Estimated by a model fitted to DFT

formula  functional  remark  work of separation per unit area [J/m2]
Hf(0001) (P6₃/mmc)/Y₅Ge₃(101̄0) (P6₃/mcm)  ML-r²SCAN+rVV10  -  3
Hf₃Te₂(001) (I4/mmm)/Al(111) (Fm3̄m)  ML-r²SCAN+rVV10  -  0.4
LuRh₂(100) (Fd3̄m)/ScGe(111) (Cmcm)  ML-r²SCAN+rVV10  -  3.2
Ta(110) (Im3̄m)/HgPo(110) (Fm3̄m)  ML-r²SCAN+rVV10  -  2.6
LuS(100) (Fm3̄m)/IrO₂(100) (P4₂/mnm)  ML-r²SCAN+rVV10  -  3.9
TaO₂(110) (P4₂/mnm)/Li₂Se(110) (Fm3̄m)  ML-r²SCAN+rVV10  this method failed a lab check: work of separation  0.8
ZrGe₂(010) (Cmcm)/InSb(110) (F4̄3m)  ML-r²SCAN+rVV10  this method failed a lab check: work of separation  1.2
P63/mmc NiAs(10-10) on Pm-3n V3Si(100)  ML-r²SCAN+rVV10  -  3.3